Output of a DFT surrogate for real and hypothetical materials.

With an ML model of the study of a defect (r²SCAN, against HSE06's band edges, with one trapped carrier's self-interaction removed), we obtain for a Mg interstitial (Mg_i) in monoclinic Lu2Hf2O7 [C2/m, No. 12] (remark: further charges may be stable) a defect's formation energy in mid-gap, under the growth that favours it of -1.31 eV. With ML-HSE06, we obtain for Hf2TaO5N [P21/c] a static permittivity of 24.5. Calculations on a H interstitial (H_i) in cubic LiCu3TiTe4 [P-43m, No. 215] with an ML model of the study of a defect (r²SCAN, against HSE06's band edges) (remark: further charges may be stable) yield a defect's formation energy in mid-gap, under the growth that favours it of 1.78 eV. Calculations on Ba2SrSn4Ge2Te15 [Pccn] with ML-r²SCAN and r²SCAN+rVV10 yield a static permittivity of 20.2.